Formula & Space group & Case & Functional & Ionisation energy [eV] \\
\hline
lanthanum(III) telluride & P-31m & (0001) surface & ML-r2SCAN+rVV10 & 6.28 \\
Ca₄GaNbO₈ & P2₁/c & (0 1 0) surface & ML-r2SCAN+U & 5.90 \\
Li₂SiTe₃ & Pnnm & (2 1 0) surface & ML-r2SCAN & 5.33 \\
Cs₃OBr & Pm-3m & (2 2 1) surface & ML-r2SCAN & 1.91 \\